glassy 51Al2O3-31Ga2O3-18Ta2O5 (mol%) was studied in ML-DFT (r2SCAN) (remark: a learned potential made the glass), where its E_form equals -2.83 eV/atom.
Within ML-r2SCAN+D3, amorphous Ge24Sb22Se22Te32 (remark: a learned potential made the glass) is found to have an E_form of -0.03 eV/atom.
glassy Te11Se89 was studied in ML-r2SCAN+D3 (remark: a learned potential made the glass), where its E_form equals 0.09 eV/atom.
Within ML-r2SCAN+D3, glassy Ga25Si10Se65 (remark: a learned potential made the glass) is found to have an E_form of -0.49 eV/atom.
Within ML-r2SCAN+D3, amorphous As33Ga10Ge5S52 (remark: a learned potential made the glass) is found to have an E_form of -0.21 eV/atom.
glassy Si0.69Al0.17Ta0.14O1.347N0.425 was studied in ML-DFT (r2SCAN) (remark: a learned potential made the glass), where its E_form equals -2.41 eV/atom.
glassy 63.9Sc2O3-36.1SiO2 (mol%) was studied in ML-DFT (r2SCAN) (remark: a learned potential made the glass), where its E_form equals -3.45 eV/atom.
Within ML-r2SCAN+D3, glassy As19Se66Te15 (remark: a learned potential made the glass) is found to have an E_form of 0.05 eV/atom.
glassy Ge48Si4Se48 was studied in ML-r2SCAN+D3 (remark: a learned potential made the glass), where its E_form equals -0.12 eV/atom.
Within ML-r2SCAN+D3, amorphous Se14S86 (remark: a learned potential made the glass) is found to have an E_form of 0.02 eV/atom.
amorphous Sb64Hf36 oxynitride with 31% N was studied in ML-DFT (r2SCAN) (remark: a learned potential made the glass), where its E_form equals -1.69 eV/atom.
Within ML-r2SCAN+D3, amorphous As37Te55Se8 (remark: a learned potential made the glass) is found to have an E_form of 0.11 eV/atom.
amorphous Ti59Ga29Sc12 oxynitride with 15% N was studied in ML-DFT (r2SCAN) (remark: a learned potential made the glass), where its E_form equals -2.47 eV/atom.
Within ML-r2SCAN+D3, glassy As42Sb6Ga52 (remark: a learned potential made the glass) is found to have an E_form of -0.36 eV/atom.
Within ML-r2SCAN+D3, glassy Ge14Si10Sb3S65Se8 (remark: a learned potential made the glass) is found to have an E_form of -0.29 eV/atom.
glassy Si8In9S83 was studied in ML-r2SCAN+D3 (remark: a learned potential made the glass), where its E_form equals -0.22 eV/atom.
Within ML-DFT (r2SCAN), amorphous Ge56La44 oxynitride with 38% N (remark: a learned potential made the glass) is found to have an E_form of -2.12 eV/atom.
glassy As40Si8S52 was studied in ML-r2SCAN+D3 (remark: a learned potential made the glass), where its E_form equals -0.18 eV/atom.
amorphous Si68Ta27Mg5 oxide was studied in ML-DFT (r2SCAN) (remark: a learned potential made the glass), where its E_form equals -2.92 eV/atom.
amorphous As14Te86 was studied in ML-r2SCAN+D3 (remark: a learned potential made the glass), where its E_form equals 0.12 eV/atom.
Within ML-r2SCAN+D3, amorphous Ga42Ge13Se33Te12 (remark: a learned potential made the glass) is found to have an E_form of -0.39 eV/atom.
Within ML-DFT (r2SCAN), amorphous Al74Si26 oxynitride with 14% N (remark: a learned potential made the glass) is found to have an E_form of -2.76 eV/atom.
amorphous Sb67Ta33 oxynitride with 11% N was studied in ML-DFT (r2SCAN) (remark: a learned potential made the glass), where its E_form equals -1.98 eV/atom.
amorphous Ta57Si31La12 oxynitride with 36% N was studied in ML-DFT (r2SCAN) (remark: a learned potential made the glass), where its E_form equals -2.28 eV/atom.